Machine-learning estimates, not calculations

{"formula": "HoTe (100) grown on Nb₅N₆ (0001)", "xc": "surrogate r2SCAN+rVV10", "work of separation per unit area [J m-2]": 1.68}
{"formula": "ZrAl₃ (101) grown on KBiS₂ (101̄4)", "xc": "surrogate r2SCAN+rVV10", "remark": "this method failed a lab check: work of separation", "work of separation per unit area [J m-2]": 1.54}
{"formula": "Pm-3m Ni3Ge(111) on P63/mmc NiSb(0001)", "xc": "surrogate r2SCAN+rVV10", "work of separation per unit area [J m-2]": 3.45}
{"formula": "P6/mmm ZrB2(10-11) on Cmce BaSiN2(010)", "xc": "surrogate r2SCAN+rVV10", "remark": "this method failed a lab check: work of separation", "work of separation per unit area [J m-2]": 0.85}
{"formula": "R-3m RbNdSe2(10-14) on Fm-3m Li2Te(110)", "xc": "surrogate r2SCAN+rVV10", "work of separation per unit area [J m-2]": 0.46}
{"formula": "Pm-3m CsHgF3(100) on P42/mnm GeO2(100)", "xc": "surrogate r2SCAN+rVV10", "work of separation per unit area [J m-2]": 0.56}
{"formula": "Immm Nb3B4(001) on Fd-3m ZnFe2O4(110)", "xc": "surrogate r2SCAN+rVV10", "remark": "this method failed a lab check: work of separation", "work of separation per unit area [J m-2]": 2.54}
{"formula": "Ca (110) grown on RbLuSe₂ (112̄0)", "xc": "surrogate r2SCAN+rVV10", "remark": "this method failed a lab check: work of separation", "work of separation per unit area [J m-2]": 0.73}